Machine-learning estimates, not calculations

estimated HSE06 run on β-Ga2O3, first-neighbour pair formed by Be at a site normally held by Ga and a single Cu atom replacing Ga (remark: shallow levels aren't counted) finished: energy of the -1/-2 transition above the valence band top = 2.13 eV
ML-predicted HSE06 run on diamond cubic Si (Fd-3m), substitutional As on the Si site adjacent to the Mn_i defect finished: binding energy evaluated at the conduction band's bottom = 0.36 eV
ML-HSE06 run on monoclinic ZrO2, Sn_Zr-Ta_Zr complex finished: binding energy (Fermi level at the host's own trapped hole's level) = -0.06 eV
ML-predicted HSE06 run on ferroelectric orthorhombic HfO2, interstitial O paired with Be on the Hf sublattice at nearest-neighbour distance finished: binding energy (positive if they attract) (Be_Hf(+1) + O_i(0) → Be_Hf–O_i(+1)) = 2.06 eV
ML-predicted HSE06 run on zinc-blende GaAs, K interstitial next to the As monovacancy (remark: shallow levels aren't counted) finished: transition level above valence band (0/-2) = 1.27 eV
ML-estimated HSE06 run on Hf0.5Zr0.5O2 in hafnia's polar orthorhombic form, with Hf and Zr in alternate (001) planes, C in place of one Zr atom next to Fe in place of one Zr atom finished: binding energy (positive if they attract) (C_Zr(0) + Fe_Zr(0) → C_Zr–Fe_Zr(0)) = 0.56 eV
ML-r2SCAN run on ZnSe (F-43m), As(i), q = -1, zinc-blende finished: migration enthalpy = 0.79 eV
ML-HSE06 run on zinc-blende GaSb, Be on Ga's site next to Ca on Ga's site (remark: shallow levels aren't counted) finished: energy of the -1/-2 transition above the valence band top = 0.18 eV
estimated HSE06 run on wurtzite AlN, As occupying one N site next to a single Mn atom replacing Al finished: equilibrium binding energy at mid-gap = 0.53 eV
estimated r2SCAN run on GaN (P63mc), +3 state of Cl_N with a neighbouring V_N, wurtzite finished: migration barrier = 3.85 eV
ML-predicted HSE06 run on crystalline InGaZnO4, with Ga and Zn ordered in rows, substitutional nitrogen on the oxygen sublattice paired with an yttrium atom occupying a gallium site finished: complex binding energy for total charge +4 = -0.24 eV
surrogate HSE06 run on wurtzite ZnO, Ag on the Zn sublattice in the first coordination shell of one Mn atom in place of a host Zn atom finished: energy gain upon Ag_Zn(0) + Mn_Zn(+1) → Ag_Zn–Mn_Zn(+1) = 0.43 eV
ML-estimated HSE06 run on α-Al2O3 (R-3c), Zr_Al-F_i pair (remark: shallow levels aren't counted) finished: ε(+2/+1) measured down from the conduction band edge = 7.87 eV
surrogate r2SCAN run on TiC (Fm-3m), Cl_Ti-V_Ti pair, rock-salt finished: rate-limiting migration barrier = 4.81 eV
estimated HSE06 run on Cu2O (Pn-3m), migration of interstitial ruthenium, cuprite, charge +1 finished: migration barrier = 0.9 eV
surrogate HSE06 run on ceria (CeO2), Fe_Ce-Y_Ce complex finished: defect-pair binding energy for Fe_Ce(+1) + Y_Ce(+1) → Fe_Ce–Y_Ce(+2) = 0.48 eV
estimated r2SCAN run on WSe2, As_int with charge +1, bulk 2H finished: hopping barrier for long-range diffusion = 0.97 eV
ML-predicted HSE06 run on bixbyite In2O3 (Ia-3), W in place of one In atom beside Re replacing an In atom finished: pair binding energy at total charge +3 = -0.12 eV
ML-estimated r2SCAN run on SiC (F-43m), migration of interstitial Ca, 3C, charge +2 finished: long-range migration barrier = 2.24 eV
estimated r2SCAN run on C (Fd-3m), B on interstitial sites, q = -2, diamond-cubic finished: diffusion barrier = 2.44 eV
ML-HSE06 run on rutile SnO2, Zr at a Sn site beside an As_O substitution (remark: shallow levels aren't counted) finished: thermodynamic charge transition level (+5/+3) from the valence band = 1.03 eV
ML-predicted r2SCAN run on fluorite CaF2, interstitial Co in the 0 charge state finished: rate-limiting migration barrier = 1.15 eV
ML-predicted HSE06 run on rock-salt MgO, substitutional In on the Mg site in the first coordination shell of interstitial Mn (remark: shallow levels aren't counted) finished: energy of the +1/0 transition above the valence band top = 5.54 eV
estimated HSE06 run on zircon, ZrSiO4, Li_Zr-V_Si complex (remark: shallow levels aren't counted) finished: position of the -4/-5 level above the VBM = 4.14 eV
ML-estimated HSE06 run on zinc-blende SiGe, N at an interstitial site paired with one C atom in place of a host Si atom at nearest-neighbour distance, an ordered alloy (remark: shallow levels aren't counted) finished: CBM-referenced depth of ε(+1/0) = 0.91 eV
ML-HSE06 run on α-quartz SiO2, P substituting for Si directly beside an interstitial H atom finished: pair binding energy for a Fermi level at the conduction band's bottom = 0.09 eV
ML-r2SCAN run on zinc-blende CdTe, Ge interstitial [+2] finished: migration enthalpy = 0.71 eV
ML-predicted HSE06 run on hexagonal La2O3, Cu on the La site next to a Li_i interstitial finished: binding energy with the Fermi level at the conduction band's bottom = 1.05 eV
estimated HSE06 run on zinc-blende InP (F-43m), Ga_In-Ga_P pair (remark: shallow levels aren't counted) finished: transition level above valence band (+2/+1) = 0.13 eV
ML-predicted r2SCAN run on rutile TiO2, interstitial Ru atom [+3] finished: long-range migration barrier = 2.31 eV
ML-predicted HSE06 run on HfSiO4 (I41/amd), complex of substitutional Ge on the Si sublattice and substitutional O on the Hf sublattice finished: Fermi-level-dependent binding energy at the conduction band's bottom = -1.19 eV
ML-predicted HSE06 run on diamond-cubic Ge (Fd-3m), one O atom in an interstitial position as a nearest neighbour of Te occupying one Ge site finished: binding energy of the pair in charge state +2 = 0.11 eV